Machine-learning estimates, not calculations

When the Y_Si-H_i complex in 4H-SiC in P63mc is calculated with ML-HSE06 (remark: shallow levels aren't counted), the transition level above valence band (+1/0) is 0.17 eV.
We ran ML-predicted r2SCAN on interstitially diffusing Cr [+3] in BN in F-43m (zinc-blende) and found that its migration barrier is 2.58 eV.